interface of InAs0.125P0.875 with In0.875Ga0.125P, pseudomorphic on AlAs(001) | ML-HSE06 + spin-orbit coupling (remark: this method failed a lab check) | electron barrier from the first layer into the second 0.09 eV
interface of Zn0.3125Cd0.6875Se with ZnS0.3125Te0.6875, pseudomorphic on Zn0.375Cd0.625Se(001) | ML-HSE06 + spin-orbit coupling (remark: this method failed a lab check) | electron barrier from the first layer into the second 0.83 eV
interface of Hg0.75Mg0.25Se0.375Te0.625 with Ge, pseudomorphic on Si0.375Ge0.625(001) | ML-HSE06 + spin-orbit coupling (remark: this method failed a lab check) | electron barrier from the first layer into the second 0.66 eV
interface of CdTe with Cd0.25Mg0.75Te, pseudomorphic on Zn0.5625Cd0.4375Te(001) | ML-HSE06 + spin-orbit coupling (remark: this method failed a lab check) | electron barrier from the first layer into the second 0.70 eV
interface of Ge with GaAs0.1875P0.8125, pseudomorphic on GaAs(001) | ML-HSE06 + spin-orbit coupling (remark: this method failed a lab check) | electron barrier from the first layer into the second 0.07 eV
AlSb/InP0.625Sb0.375 on GaSb(001) | ML-HSE06 + spin-orbit coupling (remark: this method failed a lab check) | electron barrier from the first layer into the second -0.98 eV
interface of Hg0.0625Mg0.9375Te with Cd0.6875Mg0.3125Te, pseudomorphic on InSb(001) | ML-HSE06 + spin-orbit coupling (remark: this method failed a lab check) | electron barrier from the first layer into the second -0.55 eV
interface of Zn0.8125Mg0.1875S0.1875Se0.8125 with AlAs, pseudomorphic on GaAs(001) | ML-HSE06 + spin-orbit coupling (remark: this method failed a lab check) | electron barrier from the first layer into the second 0.12 eV